Throughout this document, values are a machine-learned model's estimates of what the named functional would produce, not calculations or measurements. Some random noise has been added.

This section concerns an interface holding Mg at a coverage of 1/4 ML between Au(001) and WB(112) (remark: this method has passed no lab check, and failed one on pairs that react), whose relaxed work of separation in ML-estimated r2SCAN+rVV10 is 2.5 J/m^2.
Next is the complex formed when an interstitial Cr atom joins a vacancy whose nearest neighbours include two Bi in α-Ge (remark: all defects neutral), where ML-estimated HSE06 puts the interstitial-to-cluster binding energy at 1.7 eV.
In the ML-estimated r2SCAN description of a single Mo interstitial at the junction of Ca₅Ge₃ and Ge(100) (remark: an idealized interface), the bulk-to-interface transfer energy (dopant energy at the best interface site minus that in the semiconductor) is -1.5 eV.
Question: For V_O-B_Ti in anatase titanium(IV) oxide, what is the pair binding energy (neutral pair from neutral constituents, > 0 is attractive) in ML-estimated HSE06? Answer: 3.05 eV.
ML-estimated HSE06 predicts the binding energy Eb (neutral pair from neutral constituents, > 0 is attractive) for the platinum–titanium complex (Pt_i–Ti_Ga) in CuAu-I ordered In0.5Ga0.5As (P-4m2, an ordered alloy) to be 1.24 eV.
In the ML-estimated HSE06 description of Ga on Al's site next to interstitial Nb in zinc-blende AlAs (F-43m), the E_b for neutral defects (positive = bound) is about 0.7 eV.
